Predictions of a model fitted to DFT.

[ML-HSE06] orthorhombic BaYCuO₃ in Pnma, no. 62: estimated min. direct gap = 3.9 eV
[ML-r²SCAN+rVV10] hexagonal KTaSeS in P6₃mc, no. 186, calculated at 300 K: lattice heat diffusivity = 5 mm²/s
[ML-r²SCAN] In2Ga3Ge in C2/c: −Re(ε)/Im(ε) at a wavelength of 633 nm = 1.3
[ML-r²SCAN] Sr2MnPt4Ge3 in P-4m2: stiffness coefficient c12 = 59 GPa
[ML-r²SCAN] EuRh2P2 in P3221: stiffness coefficient c33 = 216 GPa
[ML-r²SCAN] orthorhombic Y₆InO₄ in Cmcm, no. 63: mean imaginary part of the interband dielectric function from 800 to 2500 nm = 30
[ML-r²SCAN shifted to the HSE06 gap] tetragonal Li₇PN₄ in P4₂/nmc, no. 137: refractive index n (λ → ∞) = 2.0
[ML-r²SCAN] La2Pd3VSn4 in P-4m2: ħω of the lowest plasmon = 13 eV
[ML-r²SCAN] Sc5MgAl3 in P63/mcm: Im ε_inter at ħω = 1.25 eV = 29
[ML-r²SCAN] triclinic B₂P₂O₇F₂ in P1̄, no. 2: net magnetic moment μ = 0.00 μ_B/atom
[ML-r²SCAN] MnFe2Si3 in Cmmm: reflectance (λ = 450 nm) = 45 %
[ML-r²SCAN shifted to the HSE06 gap] triclinic SrLa₃SbSe₄ in P1̄, no. 2: long-wavelength birefringence = 0.13
[ML-r²SCAN+rVV10] tetragonal Ba₂CuGeN in P4/mmm, no. 123: ρλ along the worst axis = 141 ×10⁻¹⁶ Ω m²
[ML-r²SCAN+rVV10 shifted to the HSE06 gap] orthorhombic Cs₂Np₂O₅ in Cmce, no. 64: refractive index at 589 nm = 2.1
[ML-r²SCAN] tetragonal LaNi₂Ga₂B in P4/mmm, no. 123: E_coh = 4.7 eV/atom
[ML-r²SCAN] monoclinic AuMg₅Te₆ in C2/m, no. 12: Im ε_inter at ħω = 1.25 eV = 3.6
[ML-r²SCAN and HSE06] Na2Cu2Sn4O11 in P-1: integrated molar absorption coefficient of the strongest IR band = 1575 km/mol
[ML-r²SCAN] cubic TiVRuZn in F4̄3m, no. 216: μ_0M = 0.28 T
[ML-r²SCAN] orthorhombic Dy₃InSb₄Se₁₂ in Pnn2, no. 34: electron polaron binding energy E_p = 21 meV
[ML-r²SCAN+U] orthorhombic PbFeO₃ in Pnma, no. 62: A^U = 0.20
[ML-r²SCAN] monoclinic PtSiP in P2₁, no. 4: E_coh = 5.2 eV/atom
[ML-r²SCAN] orthorhombic W₂MoNiB₃ in Cmcm, no. 63: minimum unscreened plasma energy over polarizations = 3.7 eV
[ML-r²SCAN+rVV10] monoclinic CoNi₂GeTe₆ in C2/m, no. 12: maximum magnetic moment on an individual atom = 0.6 μB
[ML-r²SCAN] monoclinic K₂NaInAs₂ in C2/m, no. 12: r²SCAN energy gap without spin-orbit interaction = 0.9 eV
[ML-r²SCAN+U] FeSi2GeS4O2 in C2/c, (010) surface: estimated surface bandgap E_g = 1.5 eV
[ML-r²SCAN with HSE06 band edges] monoclinic Cu₂Al₂SSe₃ in C2, no. 5, selenium-on-sulfur antisite, at the allowed chemical potentials that minimize its formation energy (remark: further charges may be stable): formation energy E_f of the defect with charge 0 for a Fermi level at the top of the valence band = 0.0 eV
[ML-r²SCAN] VMnGa in Pnma: stiffness coefficient c11 = 197 GPa
[ML-r²SCAN] monoclinic Zr₃Co₃Ge₂ in C2/m, no. 12: optical dielectric constant (imaginary part, 633 nm) = 22
[ML-r²SCAN] monoclinic Ho₄Hf₄VHgTeO₂₀ in C2/c, no. 15: frequency of the highest polar LO mode = 824 cm⁻¹
[ML-r²SCAN] TiW6Co in R-3m: μ_0M = 0.08 T
[ML-r²SCAN] tetragonal NbAu₄In₃ in P4/mmm, no. 123: Im ε_inter at ħω = 0.5 eV = 80
[ML-r²SCAN] trigonal B₅Si₃₆N₅ in P3m1, no. 156: net magnetic moment μ = 0.00 μ_B/atom